Values estimated by a neural network for real and hypothetical materials (not first-principles results).

According to ML-r²SCAN, a (100) slab of orthorhombic Rb₂Au₅In₃ (Ibam) has a γ_surf of 0.47 J/m^2.
According to ML-HSE, amorphous Sc₀.₄₉Si₀.₂₅Al₀.₁₈Mg₀.₀₈O₁.₁₃N₀.₃ (remark: a learned potential made the glass) has a predicted E_gap (incl. tail states) of 4.24 eV.